Surrogate-model predictions

formula & method & remark & result \\
\hline
F-43m ErAuSn(110) on Fm-3m Na2O(110) & ML-r2SCAN+rVV10 & - & interface separation energy 1.61 J/m2 \\
tetragonal CdAs$_2$(100) deposited on cubic InSb(111)B & ML-r2SCAN+rVV10 & - & interface separation energy 0.94 J/m2 \\
hexagonal AlB$_2$(0001) deposited on orthorhombic ZrTe$_5$(010) & ML-r2SCAN+rVV10 & - & interface separation energy 0.58 J/m2 \\
Pm-3m MgPd(100) on Pm-3m Ti3InN(100) & ML-r2SCAN+rVV10 & - & interface separation energy 3.14 J/m2 \\
tetragonal Nb$_4$N$_5$(100) deposited on A15 Cr$_3$Si(100) & ML-r2SCAN+rVV10 & - & interface separation energy 3.2 J/m2 \\
rhombohedral B(01$\bar{1}$2) deposited on cubic SrSe(100) & ML-r2SCAN+rVV10 & - & interface separation energy 0.92 J/m2 \\
orthorhombic BaTiO$_3$(100) deposited on chalcopyrite MgGeP$_2$(001) & ML-r2SCAN+rVV10 & - & interface separation energy 1.14 J/m2 \\
fcc Co(100) deposited on hexagonal ZrB$_2$(0001) & ML-r2SCAN+rVV10 & - & interface separation energy 5.14 J/m2 \\
body-centered tetragonal In(001) deposited on cubic YbHg(100) & ML-r2SCAN+rVV10 & - & interface separation energy 1.95 J/m2 \\
β-WP$_2$(021) deposited on orthorhombic CoB(001) & ML-r2SCAN+rVV10 & - & interface separation energy 3.21 J/m2 \\
TaN(10$\bar{1}$0) (P$\bar{6}$2m) deposited on rhombohedral ZnGeO$_3$(0001) & ML-r2SCAN+rVV10 & this method failed a lab check: work of separation & interface separation energy 2.57 J/m2 \\
hexagonal ScTe(10$\bar{1}$3) deposited on cubic CoGa(111) & ML-r2SCAN+rVV10 & - & interface separation energy 3.27 J/m2 \\
cubic Ge(110) deposited on double perovskite Ca$_3$WO$_6$(010) & ML-r2SCAN+rVV10 & - & interface separation energy 1.3 J/m2 \\
B2 HoMg(110) deposited on cubic V$_3$Ge(110) & ML-r2SCAN+rVV10 & - & interface separation energy 3.1 J/m2 \\
orthorhombic Hf$_3$AlN(001) deposited on cubic NaCl(110) & ML-r2SCAN+rVV10 & this method failed a lab check: work of separation & interface separation energy 0.7 J/m2 \\
tetragonal Ta$_2$B(211) deposited on B2 TiRe(110) & ML-r2SCAN+rVV10 & - & interface separation energy 5.44 J/m2 \\
L12 CuAu$_3$(100) deposited on monoclinic As$_2$Te$_3$(100) & ML-r2SCAN+rVV10 & this method failed a lab check: work of separation & interface separation energy 1.08 J/m2 \\
tetragonal ZrSiSe(001) deposited on tetragonal Ba$_4$Sb$_2$O(001) & ML-r2SCAN+rVV10 & this method failed a lab check: work of separation & interface separation energy 0.56 J/m2 \\
ZrSi2-type HfGe$_2$(010) deposited on hexagonal Pt$_2$Si$_3$(10$\bar{1}$0) & ML-r2SCAN+rVV10 & - & interface separation energy 2.39 J/m2 \\
trigonal HfS$_2$(0001) deposited on rhombohedral Ba$_2$PCl(01$\bar{1}$2) & ML-r2SCAN+rVV10 & - & interface separation energy 0.56 J/m2 \\
tetragonal YSi$_2$(001) deposited on marcasite-type OsSb$_2$(010) & ML-r2SCAN+rVV10 & this method failed a lab check: work of separation & interface separation energy 1.73 J/m2 \\
cubic Ir(100) deposited on orthorhombic IrGe(001) & ML-r2SCAN+rVV10 & - & interface separation energy 4.12 J/m2 \\
P4/mmm MnGa(001) on P4/nmm HfSiS(001) & ML-r2SCAN+rVV10 & - & interface separation energy 1.66 J/m2 \\
cubic Co$_2$MnSi(110) deposited on ilmenite-type CaSnO$_3$(10$\bar{1}$4) & ML-r2SCAN+rVV10 & this method failed a lab check: work of separation & interface separation energy 1.65 J/m2 \\
P63/mmc Ti(10-10) on C2/c GdNbO4(010) & ML-r2SCAN+rVV10 & this method failed a lab check: work of separation & interface separation energy 2.46 J/m2 \\
zircon-type HfSiO$_4$(110) deposited on monoclinic MgV$_2$O$_6$(001) & ML-r2SCAN+rVV10 & - & interface separation energy 1.16 J/m2 \\
orthorhombic ScSi(010) deposited on tetragonal TmOI(001) & ML-r2SCAN+rVV10 & this method failed a lab check: work of separation & interface separation energy 0.57 J/m2 \\
Rh(001)/B-terminated Ta$_2$B(001) (CuAl2 structure) & ML-r2SCAN+rVV10 & this method has passed no lab check, and failed one on pairs that react & work of interfacial separation per unit area 5.63 J/m2 \\
Pm-3m TiRe(110) on I41/amd Sn(110) & ML-r2SCAN+rVV10 & - & interface separation energy 3.11 J/m2 \\
rhombohedral Pd$_{20}$Te$_7$(11$\bar{2}$0) deposited on tetragonal Hf$_3$Si$_2$(100) & ML-r2SCAN+rVV10 & - & interface separation energy 4.15 J/m2 \\
fcc Co(100) deposited on monoclinic CoGe(110) & ML-r2SCAN+rVV10 & - & interface separation energy 3.73 J/m2 \\
TaN(10$\bar{1}$0) (P$\bar{6}$m2) deposited on hexagonal ScB$_2$(11$\bar{2}$0) & ML-r2SCAN+rVV10 & - & interface separation energy 2.58 J/m2 \\